ML estimates for real and hypothetical materials (not first-principles results)

We ran ML-r2SCAN+rVV10 on Rh$_{3}$Li$_{2}$B$_{2}$(100) surface (Pbam) and found that its work function Φ is 3.57 eV.

When the (111) surface of CoPd2Pt5 (Fmmm) is calculated with ML-DFT-LDA, the work function Φ is 5.36 eV.

When SrPo$_{4}$Te$_{3}$(211) surface (Pm-3m) is calculated with ML-r2SCAN meta-GGA, the work function Φ is 4.49 eV.

We ran ML-DFT (PBEsol) on InGa$_{2}$(111) surface (I4/mmm) and found that its work function Φ is 4.08 eV.